ML-HSE06 with spin–orbit coupling gives the Zn0.375Cd0.625S0.0625Se0.9375–In0.1875Al0.8125As0.5Sb0.5 heterointerface, (001) orientation, at the in-plane lattice constant of InP (remark: this method failed a lab check) a conduction band offset ΔEc (positive if lower in Zn0.375Cd0.625S0.0625Se0.9375) of 0.9 eV. ML-r2SCAN+rVV10 gives a PtTiBr6(0001) slab (P-31c) a surface energy per unit area of 0.1 J m-2. ML-r2SCAN meta-GGA predicts that Sc and W on each other's sites in Sc2WO6 (Pbcn) (charge: 0) has an energy cost of swapping two nearby atoms of 1.7 eV. ML-r2SCAN meta-GGA predicts that ordered Cs0.5Na0.5H2 (P1) has an electron band mass of 0.8 mₑ. ML-r2SCAN+rVV10 predicts that I-42d CdSnAs2(110) on P4/nmm BaHfN2(001) (remark: this method failed a lab check) has an interface separation energy of 0.7 J m-2. ML-r2SCAN+U+rVV10 and HSE06 predicts that C7H11NNiO8 (P-1) has an εs of 4.3. ML-r2SCAN+rVV10 predicts that AlTi4Te8 (F-43m) has a formation energy of -0.8 eV atom⁻¹. ML-r2SCAN meta-GGA predicts that a La3Mn6Al4V2C3(10-10) slab (P3m1) has a surface energy per unit area of 1.5 J m-2. ML-r2SCAN meta-GGA predicts that crystalline NbN on top of a-HfSiO4 (remark: a learned potential made the glass; this method failed a lab check) has an effective work function (EWF) of 3.9 eV. ML-r2SCAN+rVV10 with HSE06 band edges predicts that Pm-3m ZrRu(110) on P21/c LaTaO4(100), fit 3 (remark: this method failed a lab check) has an n-type SBH of 0.4 eV. ML-r2SCAN meta-GGA gives the (001) surface of BaB2S3O13 (Pnma) an ionization energy of 8.4 eV. ML-r2SCAN meta-GGA predicts that a stack with a mixed oxide of titanium (75%) and gadolinium (25%) between amorphous SiO2 and amorphous HfO2 (remark: a learned potential made the glass; this method failed a lab check; the HfO2 is largely crystalline) has a threshold voltage shift of -0.14 V. ML-r2SCAN meta-GGA gives Sc6In5Ga (Cmmm) a free-carrier plasma frequency of 3.6 eV. ML-r2SCAN with HSE06 band edges predicts that Sb on As's site in Mg2SbAs3 (Cmc21) (remark: further charges may be stable) has a (+1/0) charge transition level above the VBM of 0.1 eV. ML-r2SCAN meta-GGA gives Co3Ru on top of a-HfO2 (remark: a learned potential made the glass; this method failed a lab check) an effective work function (EWF) of 4.3 eV. ML-r2SCAN meta-GGA gives the neutral platinum vacancy (VPt) in Pt3Te2 (C2/c) (Pt-rich) an energy of formation of 0.7 eV.